## Sn<sub>2</sub>Fe<sub>2</sub>In<sub>4</sub>Zn<sub>4</sub>MgO<sub>17</sub> in R3
ML-r2SCAN+U results
pressure coefficient of the band gap dE_g/dP: 12 meV/GPa

## Ca2LiYSe4 in P2/m
ML-r2SCAN+rVV10 results
pressure coefficient of the band gap dE_g/dP: -56 meV/GPa

## Hf2ZrO6 in C2/m
ML-DFT-r2SCAN results
pressure coefficient of the band gap dE_g/dP: 6 meV/GPa

## Sb<sub>2</sub>SeS<sub>2</sub> in R-3m
ML-r2SCAN+rVV10 results
pressure coefficient of the band gap dE_g/dP: -134 meV/GPa

## FeGa3O6 in R3
ML-r2SCAN+U results
pressure coefficient of the band gap dE_g/dP: 3 meV/GPa

## TiZrCa<sub>2</sub>O<sub>6</sub> in P2<sub>1</sub>/c
ML-DFT-r2SCAN results
pressure coefficient of the band gap dE_g/dP: 15 meV/GPa

## InAgTeS in I2<sub>1</sub>2<sub>1</sub>2<sub>1</sub>
ML-r2SCAN+rVV10 results
pressure coefficient of the band gap dE_g/dP: 29 meV/GPa

## Ca8Ga8Cu7PdO32 in Cc
ML-r2SCAN+U results
pressure coefficient of the band gap dE_g/dP: -2 meV/GPa

## C<sub>2</sub>H<sub>7</sub>NiO<sub>8</sub>P in P-1
ML-r2SCAN+U+rVV10 results
pressure coefficient of the band gap dE_g/dP: -15 meV/GPa

## AlKF<sub>4</sub> in Pba2
ML-DFT-r2SCAN results
pressure coefficient of the band gap dE_g/dP: 113 meV/GPa

## PdSe<sub>2</sub>O<sub>6</sub> in P2<sub>1</sub>/c
ML-DFT-r2SCAN results
pressure coefficient of the band gap dE_g/dP: 39 meV/GPa

## BaNa<sub>2</sub>S<sub>2</sub> in Cmc2<sub>1</sub>
ML-DFT-r2SCAN results
pressure coefficient of the band gap dE_g/dP: 0 meV/GPa

## Li8HfO6 in P63cm
ML-DFT-r2SCAN results
pressure coefficient of the band gap dE_g/dP: 27 meV/GPa

## Sr4LaTa18H7C7O33 in P21/c
ML-r2SCAN+rVV10 results
pressure coefficient of the band gap dE_g/dP: -4 meV/GPa